1. YCuZrS4 (space group Imma): ML-r²SCAN (remark: without LO-TO splitting) ω_max(Γ) 353 cm^-1
2. amorphous (SiO₂)₀.₄₉₇(Al₂O₃)₀.₂₁₅(Y₂O₃)₀.₁₂₈(TiO₂)₀.₁₆₁: ML-r²SCAN (remark: a learned potential made the glass) energy of formation per atom -3.19 eV atom⁻¹
3. orthorhombic Li3Pd5Zn6Te (space group Pmm2, No. 25): ML-r²SCAN enthalpy of formation -0.51 eV atom⁻¹
4. Pnma PtGe(011) contact on C2/c Nb2O5(100): ML-r2SCAN+rVV10 with HSE06 band edges (remark: this method failed a lab check) φBn 0.19 eV
5. Mg3In4Sn4 (space group C2/m): ML-r²SCAN compression modulus 44.4 GPa
6. P-3m1 MgI2(01-11)/Pm-3m KHgF3(100) stack: ML-r2SCAN+rVV10 with HSE06 band edges VBM of MgI2 relative to KHgF3 0.74 eV
7. (0001) hexagonal Hf4CdCo3 surface (space group P63/mmc, No. 194): ML-r²SCAN DFT-r2SCAN H2O adsorption energy -1.03 eV
8. K(110)/M′-fergusonite-structured YTaO4(010) interface: ML-r2SCAN+rVV10 with HSE06 band edges φBn 0.42 eV